Compound  Space group  Theory  Formation energy [eV/atom]
PbCu7In8Se16  I-4, No. 82  ML-r²SCANh  -0.6
TlCuAlS3  P21/m, No. 11  ML-DFT-r2SCAN  -0.7
Gd2LuCa2Si3O11N  I-4, No. 82  ML-DFT-r2SCAN  -3.3
Ru2NaGe  R-3m  ML-DFT-r2SCAN  0.0
Sr11Cu7Au2O15  Cm, No. 8  ML-DFT-r2SCAN  -2.0
Li4La2In2O5  Ibam, No. 72  ML-DFT-r2SCAN  -2.2
Tutton's salt Cs2Ni(SO4)2·6H2O  -  ML-r²SCAN+U  -1.5
MnFeSi5  P21/m, No. 11  ML-DFT-r2SCAN  -0.1